Estimates, from a fitted model

Columns: ML-estimated band gap [eV]; ML-estimated Debye characteristic temperature [kelvin]; ML-estimated shear modulus [GPa]
Lu2 O11 Sr3 Zn5 3.7 386 55
Ga1 Na1 Se2 2.9 207 14.1
Rb1.96Cs0.04CuCl4 2.0 159 6.8
Li0.2Cu1.8ZnSnSe4 1.0 244 23.5
Rb1 Sc1 Te3 Zn1 1.4 170 14.4
Al3 La2 O12 Pr1 W1 3.9 463 71
BaSb2H2O5 (space group P2/c) 3.4 229 17.1
Er2 Ge1 S5 2.3 288 33.1
Ta0.2Nb1.8Tl3CuSe12 0.8 162 13.0
AlCuSe1.86Te0.14 2.6 273 28.7
Rb2.92Ce0.08BP2 (space group C2/c, #15) 2.1 165 7.6
LiBr0.96Cl0.04 7.4 260 16.2
Dy8Sb2Se15 1.2 225 31.3
Mg2 S19 Tb5 Ti4 1.1 344 36.9
Ge1 O4 Sn2 2.6 296 26.2
AgH2BrO 3.6 178 8.4
Cs1 Cu4 H1 Ho4 O11 2.0 341 51
SnLaBS4 2.3 257 22.8
Ba1.95Sr0.05SmTlTe5 (space group Cmc21, #36) 1.0 154 15.6
B0.95AsGa0.05 (space group F-43m, #216) 1.8 627 117
F4 Fe2 S1 2.9 347 25.5
SrNd2ZnS5 2.5 291 34.9
GeS0.7O0.3 1.8 262 20.8
Bi1 Ca1 O3 (space group P-1, #2) 1.8 361 50
C4 Mn1 N2 O4 4.1 284 10.8
Te0.9Se0.1 0.47 152 15.5
AlTa4Se8 0.19 239 40.0
Te0.2Se0.8 1.4 157 12.2
Ca2 Cr1 Ni1 O6 1.2 496 57
Ca0.75Hg0.25Al2S4 3.6 321 23.2
TlS0.04Te0.96 0.36 115 11.8
Cu2Zn0.68Mg0.32GeO4 2.3 379 35.3